* Sr6Al12In2Ga9Ge (I-4, no. 82): ML-DFT (r2SCAN) formation energy from the elements -0.32 eV atom⁻¹
* non-crystalline Si–Ti–P–O (23.5 at.% Si, 8.3 at.% Ti, 1.3 at.% P and 66.9 at.% O): ML-r2SCAN+rVV10 (remark: a learned potential made the glass) mass density (ρ) 2.47 g/cm3